Neural-network predictions for known or invented materials.

At the ML-r2SCAN+U level, the (001) surface of C11H10Cl2N2O9 (P21212) (from the bulk band edges) shows an ionization potential of 6.77 eV.
At the ML-DFT-r2SCAN level, Au5Ru2Lu4Li (P6/mmm) shows an energy of formation of -0.66 eV per atom.